# Estimates from a network trained on simulations (not simulated directly)

When a Sb (01$\bar{1}$2) contact to monolayer ZrNCl is calculated with ML-r2SCAN+rVV10 with HSE06 band edges (remark: this method failed a lab check), the n-type Schottky barrier height is 0.2 eV.